Estimates from a network trained on simulations for real and hypothetical materials (not first-principles results):

CdBe2Se3 in Cc, Cd vacancy, in the growth that favours it most by ML-r2SCAN with HSE06 band edges (remark: further charges may be stable) => formation energy at the VBM for charge state +2 1.54 eV
Cu3ScTe3 in No. 44, point defect Sc_i, in the growth that favours it most by ML-r2SCAN+rVV10 with HSE06 band edges (remark: further charges may be stable) => formation energy at the VBM for charge state +2 2.37 eV
O5TaV in No. 14, point defect N_O, in the growth that favours it most by ML-r2SCAN with HSE06 band edges (remark: further charges may be stable) => formation energy at the VBM for charge state +2 0.24 eV
InN5Sc4 in No. 2, point defect N_i, in the growth that favours it most by ML-r2SCAN with HSE06 band edges (remark: further charges may be stable) => formation energy at the VBM for charge state +2 3.17 eV
Cd3ZnO4 in Pmn21, N on O's site, in the growth that favours it most by ML-r2SCAN with HSE06 band edges (remark: further charges may be stable) => formation energy at the VBM for charge state +2 2.22 eV
Ra2Se3Sr in No. 164, point defect Se_Sr, in the growth that favours it most by ML-r2SCAN with HSE06 band edges (remark: further charges may be stable) => formation energy at the VBM for charge state +2 0.96 eV
Ag2AlInTe4 in No. 82, point defect Ni_In, in the growth that favours it most by ML-r2SCAN+rVV10 with HSE06 band edges (remark: further charges may be stable) => formation energy at the VBM for charge state +2 1.84 eV
Sr2GaSiN in P21/m, Cr on Ga's site, in the growth that favours it most by ML-r2SCAN with HSE06 band edges (remark: further charges may be stable) => formation energy at the VBM for charge state +2 2.33 eV